Estimates, from a fitted model

For each compound: ML-estimated bandgap [eV]; ML-estimated formation enthalpy [eV/atom]
GaRuP0.05Sb0.95O6 is 1.83, -1.7
Sn0.89In0.11S is 1.13, -0.49
LaOP is 0.78, -2.6
PdSe0.95S0.05 is 0.44, -0.34
Ga3K3Se20Sn7 is 1.96, -0.68
GeAsH3Se3F6 is 2.92, -1.3
H5K3Mg is 4.57, -0.32
TmV1.98P0.02BiO8 is 2.63, -2.5
BaS3Se is 2.40, -1.1
Sb2SeSn2Te4 (R-3m, No. 166) is 0.51, -0.27
Ca6O16Zr5 is 5.62, -3.7
Ca2GaNbO6 is 3.88, -3.0
C4H2N4S4Sn is 3.02, 0.18
Ag3K4O13Pd3Re is 1.51, -1.0
K2.7O8Rb0.3TmV2 is 3.56, -2.7
NaBiH4O4 is 3.71, -1.2
B4BaBi2O10 is 3.46, -2.4
AgB3Ba2 is 1.36, -0.17
AgScHf0.5Ti0.5O4 (Imma, No. 74) is 2.94, -2.9
MgSn(NO3)2 is 4.07, -1.1
FSeSr is 1.96, -2.9
Mn4Ta0.3P5.7N12S is 3.87, -0.74
Na2ZnSn1.92Ge0.08S6 is 2.87, -0.8
Al0.64In0.13B0.046Ga0.184N is 4.17, -1.2
HgNa2Se6Sn2 is 1.97, -0.62
GeO8Ti3 is 3.16, -2.9
Eu0.5Sr1.5SiO4 is 3.06, -3.4
Al5FO15Sr8 is 5.98, -3.4
BaCrLaO4 is 2.92, -3.1
Ga2GeSe7Zn2 is 2.32, -0.71
ClCuO is 1.83, -0.57
Cu3PS1.76Se2.24 is 1.76, -0.28